ML estimates for real and hypothetical materials (not simulated directly):

FeSbTe (P2<sub>1</sub>/c) by ML-HSE -> electronic part of the relative permittivity (ε<sub>el</sub>) 20.7
Ce<sub>2</sub>Fr<sub>3</sub>LiNa<sub>4</sub>S<sub>8</sub> (P2<sub>1</sub>/c) by ML-r²SCAN -> average electron effective mass 41 m_0
CuO<sub>6</sub>V<sub>2</sub> (P2<sub>1</sub>/c), (001) facet, from the bulk band edges by ML-HSE -> VBM depth below vacuum 8.86 eV
TaNb12Ga3 (Pmmm) by ML-r²SCAN -> shear modulus G 63 GPa
melt-quenched amorphous SiYON (35.3 at.% Si, 2.3 at.% Y, 39.3 at.% O and 23.1 at.% N) by ML-r2SCAN+rVV10 (remark: a learned potential made the glass) -> elastic modulus (E) 130 GPa
amorphous Si52K23Na15P10 oxide by ML-r2SCAN+rVV10 (remark: a learned potential made the glass) -> elastic modulus (E) 37.9 GPa
rhombohedral ZnPdF<sub>6</sub> (0001)/monoclinic Sc<sub>2</sub>Si<sub>2</sub>O<sub>7</sub> (010) junction by ML-r2SCAN+rVV10 with HSE06 band edges -> hole barrier from ZnPdF<sub>6</sub> into Sc<sub>2</sub>Si<sub>2</sub>O<sub>7</sub> -1.98 eV
R-3m CsICl2(01-12) on I-42d CdSnAs2(110) by ML-r2SCAN+rVV10 with HSE06 band edges -> hole barrier from CsICl<sub>2</sub> into CdSnAs<sub>2</sub> -1.56 eV
melt-quenched amorphous HfAlON (30 at.% Hf, 10 at.% Al, 30 at.% O and 30 at.% N) by ML-r2SCAN+rVV10 (remark: a learned potential made the glass) -> ΔE<sub>f</sub> -2.58 eV/atom
amorphous Ta80Ge10Ti5Hf5 oxide by ML-r2SCAN+rVV10 (remark: a learned potential made the glass) -> ΔE<sub>f</sub> -2.95 eV/atom
MnIn2GeO6 (R3) by ML-HSE -> predicted VBM–CBM gap 2.06 eV
cubic V<sub>3</sub>Sn (111)/hexagonal Dy (0001) interface by ML-r2SCAN+rVV10 (remark: this method failed a lab check) -> work of separation 3.27 J/m²
Os<sub>7</sub>Si<sub>6</sub>U<sub>4</sub> (Im-3m) by ML-r²SCAN -> plasma energy 1.84 eV
TiO2 (Pbca), O vacancy by ML-HSE (remark: further charges may be stable) -> (-1/0) charge transition level above the VBM 3.76 eV
SrHfAl6ZnGa3 (Cmcm) by ML-r²SCAN -> E<sub>f</sub> -0.25 eV/atom
crystalline Hf<sub>3</sub>PtC<sub>4</sub>/ZrO<sub>2</sub>, interfacial oxygen 2 nm⁻² by ML-r²SCAN (remark: a learned potential made the glass; this method failed a lab check) -> EWF 3.75 eV
melt-quenched amorphous SiLaBAlON (16.3 at.% Si, 11.9 at.% La, 5.9 at.% B, 5.6 at.% Al, 45.9 at.% O and 14.5 at.% N) by ML-r2SCAN+rVV10 (remark: a learned potential made the glass) -> density (d) 4.04 g/cc
melt-quenched amorphous silicon aluminum zinc phosphorus oxide (Al/(Si+Al+Zn+P) = 0.2, Zn/(Si+Al+Zn+P) = 0.18, P/(Si+Al+Zn+P) = 0.1) by ML-r2SCAN+rVV10 (remark: a learned potential made the glass) -> elastic modulus (E) 69 GPa
Ba<sub>2</sub>O<sub>6</sub>PuY (C2/m) by ML-r²SCAN -> hole effective mass m<sub>p</sub>* 9.5 m_0
As<sub>2</sub>BeSn (I-42d), (110) facet by ML-r²SCAN -> meta-GGA (r2SCAN) adsorption energy for *N 0.58 eV
MgNiO<sub>12</sub>Sc<sub>6</sub> (R-3) by ML-HSE -> electronic part of the relative permittivity (ε<sub>el</sub>) 4.52
amorphous Ge34Al34Si18P14 oxide by ML-r2SCAN+rVV10 (remark: a learned potential made the glass) -> ΔE<sub>f</sub> -2.49 eV/atom
As<sub>4</sub>Cs<sub>2</sub>K<sub>3</sub>Li<sub>7</sub> (P2<sub>1</sub>/c) by ML-r2SCAN and r2SCAN+rVV10 -> static dielectric constant ε<sub>0</sub> 11.8
PdGa5 on Si(111), with segregated Pt by ML-r²SCAN -> interface energy E<sub>int</sub> -0.12 J/m²
CdIn<sub>2</sub>Te<sub>4</sub> (I-4), migration of the Cd interstitial, ion charge: 2, path: the easiest by ML-r2SCAN+rVV10 on a learned potential's paths -> migration energy ΔE<sub>m</sub> 0.79 eV
Co<sub>3</sub>Fe<sub>2</sub>Ni<sub>4</sub> (C2/m) by ML-r²SCAN -> intrinsic resistivity at 300 K 3.35 μΩ-cm
AlO<sub>8</sub>RbSi<sub>3</sub> (C2) by ML-r²SCAN -> average electron effective mass 0.49 m_0
amorphous Hf62Sc22Al16 oxide by ML-r²SCAN (remark: a learned potential made the glass) -> ε<sub>s</sub> 17.9
melt-quenched amorphous SiBON (25.4 at.% Si, 13.7 at.% B, 40.2 at.% O and 20.7 at.% N) by ML-r²SCAN (remark: a learned potential made the glass) -> ε<sub>s</sub> 4.72
I41/a HfGeO4(001) on I-42d CdSnP2(110) by ML-r2SCAN+rVV10 (remark: this method failed a lab check) -> work of separation 0.61 J/m²
δ-NbN (100)/cubic PbS (100) interface by ML-r2SCAN+rVV10 (remark: this method failed a lab check) -> work of separation 1.03 J/m²
AlN (F-43m), B<sub>Al</sub> by ML-r2SCAN with HSE06 band edges (remark: further charges may be stable) -> (0/+1) charge transition level above the VBM 0.82 eV